Estimates, from a fitted model

Columns: ML-estimated volume per atom [Å³ per atom]; ML-estimated formation enthalpy [eV/atom]
Dy2K2Se7: 28.0 -1.4
CaMnAs [I4/mmm, No. 139]: 21.4 -0.9
ZnH6C2SClO: 12.06 -0.51
BiPtCa: 23.9 -0.8
CsGaP2Cl4: 30.3 -1.2
Mo2Ag6NO7F3: 14.32 -1.2
CoP2C12O7: 17.29 -0.40
LiAgN2O6 [P21/c]: 11.78 -0.63
Mg5Sr [P6_3/mmc, No. 194]: 28.2 -0.04
La2Mn3S5Se2Sr: 23.0 -1.8
SiRu3Se8: 19.46 -0.54
AuCsSe2O8: 16.57 -0.9
AuNa3NO4: 14.29 -1.0
Ti16H14Mn3O12: 8.91 -1.6
Bi5CoSr3: 31.0 -0.63
N3Ti2: 9.77 -1.4
CuFe0.9878Co0.0122O2: 11.35 -1.3
Hf2Se: 20.4 -1.0
F8NiTl2Zr: 15.67 -2.8
CP3N2Br13 [P2_1, No. 4]: 30.9 -0.31
Al0.2Zn0.8: 15.37 -0.06
NiZnPO4F: 10.77 -2.2
Y6GdS2: 27.1 -1.0
Mo4CaBr: 18.84 -0.20